# Predictions of a model fitted to DFT for known or invented materials (not calculations)

| formula | space group | method | result |
|---|---|---|---|
| La₂AgAu₃ | Imm2, no. 44 | ML-r2SCAN meta-GGA | Poisson ratio 0.403 |
| Fe₈H₁₀CuN₈O₆ | P1̄, no. 2 | ML-r²SCAN+rVV10 | magnetisation 0.008 T |